These calculated values have been blurred a little, so none is exact.

For a pair made of a N substitutional on O and a Cl substitutional on O in monoclinic zirconium oxide (P2₁/c) (remark: the host may rearrange around Cl_O–N_O(+2)), the transition level ε(+2/+3) measured from the VBM at the approximate PBE0 level of theory is 2.18 eV.
With the approximate r2SCAN functional, the change in band lineup (AlAs minus GaAs) for substitutional Fe on the Al or Ga site at the AlAs/GaAs(001) heterointerface (1.56·10¹⁴ at./cm²) works out to about 0.1 eV.
In approximate HSE06, the energy difference ΔE (substitutional site in the 2nd Ge atomic plane minus main interfacial site) associated with Ge on (110) Si with Mg substitution for either Ge or Si at the interface (1.59·10¹⁴ at./cm²) is -0.01 eV.
For Mg on B's site next to interstitial H in BN (F-43m), approximate r2SCAN gives the complex binding energy for (Mg_B–Hᵢ)⁻² from Mg_B⁻¹ + Hᵢ⁻¹ (isolated defects minus complex) as 0.51 eV.
Approximate HSE06 + spin-orbit coupling puts the energy change on segregation from the bulk for a-Ti₀.₃₃Si₀.₆₇/Si (contact sample 4, dopant: Ga_Si, plane 2, site 2, NN: 4 Si) at -0.9 eV.
